Estimates for ideal, clean interfaces

Formula  Method  Remark  Interfacial work of separation [J/m²]
Au(001)/Si-terminated W5Si3-type Mo₅Si₃(110) stack  surrogate r²SCAN+rVV10  this method has passed no lab check, and failed one on pairs that react  2.4
hexagonal Be(0001) on a C15 MgCu₂(111) substrate  surrogate r²SCAN+rVV10  -  3.3
Im-3m Ra(110) on Im-3 CoSb3(110)  surrogate r²SCAN+rVV10  this method failed a lab check: work of separation  1.5
cubic Cu₃Au(110) on a cubic MgS(100) substrate  surrogate r²SCAN+rVV10  this method failed a lab check: work of separation  1.3
monoclinic TaSe₃(101̄) on an orthorhombic K₂PtS₂(011) substrate  surrogate r²SCAN+rVV10  this method failed a lab check: work of separation  0.4
cubic VH₂(111) on an InSe(0001) (P6₃/mmc) substrate  surrogate r²SCAN+rVV10  this method failed a lab check: work of separation  0.3
tetragonal TaO₂(100) on a zinc-blende AlSb(111)B substrate  surrogate r²SCAN+rVV10  this method failed a lab check: work of separation  0.7
β′-NbRu(110) on an orthorhombic Y₃GaO₆(110) substrate  surrogate r²SCAN+rVV10  this method failed a lab check: work of separation  1.8
Pm-3n V3Sn(100) on I-42m Ag2BaGeS4(001)  surrogate r²SCAN+rVV10  this method failed a lab check: work of separation  2.4
tetragonal CuBSe₂(103) on a monoclinic Ta₂O₅(111) substrate  surrogate r²SCAN+rVV10  -  0.6
orthorhombic ZrPtGe(001) on a cubic PbTe(100) substrate  surrogate r²SCAN+rVV10  this method failed a lab check: work of separation  1.4
P-3m1 SnSe2(0001) on I41/amd LuPO4(100)  surrogate r²SCAN+rVV10  -  0.3